Estimates from a network trained on simulations for real and hypothetical materials.

ML-r²SCAN+U run on Zn2Mg3O8 (C2/m, No. 12) finished: elastic constant (C33) = 229 GPa
ML-r2SCAN run on LaAuHf (Pnma, No. 62) finished: elastic constant (C33) = 117 GPa
ML-r2SCAN run on Zr6Ta6V9Sn4Sb5 (R-3m, No. 166) finished: elastic constant (C33) = 239 GPa
ML-r²SCAN+rVV10 run on La7GeSb2N2 (I4/mmm, No. 139) finished: elastic constant (C33) = 121 GPa